Surrogate-model predictions

We ran estimated HSE06 hybrid DFT on the beryllium interstitial complexed with a carbon atom occupying an oxygen lattice site (Be(i)–C(O)) in HfO2 (space group Pca21, orthorhombic) and found that its binding energy (positive if they attract) (between neutral defects) is 4.69 eV.